Estimates, from a fitted model

Columns: ML-estimated average volume per atom [Å³]; ML-estimated characteristic Debye temperature [K]; ML-estimated thermal conductivity k [W/(m K)]
Zn2GaTaO6 | 10.77, 462, 3.5
K2LiYMo3O12 [#4] | 16.29, 303, 1.5
RbBa3Cu4As3Se12 | 27.2, 196, 0.67
BeSb2O6 | 10.49, 631, 34
ErCu3Se2O8F | 12.93, 348, 1.6
Gd2O2SiN2 | 13.72, 395, 4.8
YNbP4 | 17.26, 497, 6.6
Ce2TiPbCl2Br3 | 28.9, 168, 0.8
LiNbS2O9 | 12.93, 373, 2.5
Ru0.08Mo0.92Pd1.82Te0.16 | 15.05, 312, 14
Tl2SiSe3 [#2] | 28.6, 127, 0.49
Sr3Bi6PbSe13 | 28.6, 184, 0.66
Mn1.87Cu0.13O2 [#12] | 10.99, 479, 5.5
Ni0.5Mn0.5AsO4 [#14] | 11.62, 464, 4.3
Li3Zn2F7 | 10.40, 449, 3.0
Lu3AlGa | 23.9, 234, 6.7